We used a machine-learned model to estimate what the named method would give for every value below; these are not calculations or measurements. Some random noise has been added.

With the estimated r2SCAN+rVV10 functional, the film-substrate work of separation (including relaxation, with the impurity remaining on the surface where it is more stable) for Zn(0001) on HfSi(111) (FeB structure) with 3.1e14 atoms/cm² of O between them (remark: this method has passed no lab check, and failed one on pairs that react) works out to about 1.30 J/m2.
Estimated HSE06 | a single W interstitial as a nearest neighbour of Li at a site normally held by Si in Si (remark: all defects neutral) | binding energy | about 2.3 eV
The estimated r2SCAN result for the dopant segregation energy (positive if the dopant prefers the semiconductor interior to every interface site) of one vanadium atom in an interstitial position located at the SiGe(110)/Ni2Si boundary (remark: an idealized interface) is -2.07 eV.
With estimated r2SCAN, the segregation energy for Zn on a host lattice site at the boundary between Si(110) and a film of HfGe (remark: an idealized interface) is -2.0 eV.
For the relaxed work of separation (impurity left on the energetically preferred surface) of K(110) on calcium hexaboride-type YB6(111) with 9.7 atoms of N per square nanometre where the two meet (remark: not checked against measurements), estimated r2SCAN yields about 1.3 J/m2.
For a substitutional C atom adjacent to a single Mo atom replacing Ge in Ge, we find the estimated HSE06 neutral binding energy (referenced to the two isolated neutral defects, positive if pairing is favoured) to be about 1.02 eV.
For the binding energy (energy released when two neutral defects form a neutral pair) of N occupying one Ge site as a nearest neighbour of Co substituting for Si in SiGe, ordered as zinc blende (the real alloy is random), estimated HSE06 yields about 2.0 eV.
The value we adopt for the estimated r2SCAN+rVV10 impurity-modified work of separation of VSi2(0001) (C40 structure) covered first with B at 0.43 monolayer coverage and then with Au(111) (remark: this method has passed no lab check, and failed one on pairs that react) is 2.25 J/m².
Within the estimated HSE06 approximation, the complex binding energy (sum of the two neutral formation energies minus that of the neutral pair) for the Ni-on-Ge substitution and Ba occupying one Ge site on neighbouring sites in Ge (Fd-3m) takes the value 1.3 eV.
For the Cu_i defect where LaSi (FeB type) meets Ge(110) (remark: an idealized interface), the estimated r2SCAN interface segregation energy (referenced to the dopant inside the semiconductor, negative if the best interface site attracts it) is -2.1 eV.
We report the estimated r2SCAN interfacial segregation energy for the Ag_i defect at the interface of ZrGe on Ge(001) (remark: an idealized interface) as -1.6 eV.
Property: pair binding energy (neutral charge states, negative if unbound); system: one Fe atom in place of a host Ge atom next to one vanadium atom in an interstitial position in Ge; estimated HSE06 value: about 2.9 eV.
For the Fe(110)-on-Ni2B(101) (CuAl2 structure) interface carrying 3.9 H atoms per square nanometre (remark: this method has passed no lab check, and failed one on pairs that react), the relaxed separation work expected from estimated r2SCAN+rVV10 is 4.1 J/m2.
The estimated HSE06 neutral binding energy (referenced to the two isolated neutral defects, positive if pairing is favoured) for one H atom in place of a host P atom with an extra S atom between lattice sites as its nearest neighbour in GaP (F-43m) is 3.72 eV.
